ML-HSE06 hybrid DFT gives antisite germanium on the antimony sublattice (Ge_Sb) in GeO₅Sb₂ (space group No. 62) (remark: further charges may be stable) a charge-state transition level (+/0) referenced to the VBM of 1.13 eV.
ML-r2SCAN meta-GGA predicts that the (010) surface of BaZr3Be3SnF24 (space group P-1) (from the bulk band edges) has an ionization energy of 10.59 eV.
ML-r²SCAN+rVV10 gives NbAu₂ (101̄0) (P6/mmm) on a FeSe₂ (101) (Pnnm) substrate (remark: this method failed a lab check) a W_sep of 2.85 J/m².
ML-r2SCAN meta-GGA predicts that BiCs₄La₃S₈ (space group No. 2) (300 K) has an isotopically pure lattice thermal conductivity of 1.00 W/m-K.
ML-r2SCAN meta-GGA gives the (001) surface of AsSb2S (space group C2/m) a γ_surf of 0.11 J/m².
ML-r2SCAN meta-GGA gives the (011̄) face of Bi₄Gd₃O₁₂Y (space group No. 2) an ionization energy of 4.98 eV.
ML-DFT (PBEsol) predicts that W4FeRu6Si (space group R-3m) has a bulk modulus K of 316 GPa.
an ML model of the study of a defect (r²SCAN, against HSE06's band edges) predicts that a cadmium-on-zinc substitution (Cd_Zn) in S₂SeZn₃ (space group No. 9) (remark: further charges may be stable) has a defect formation enthalpy at mid-gap EF under the growth conditions most favourable to the defect of 0.19 eV.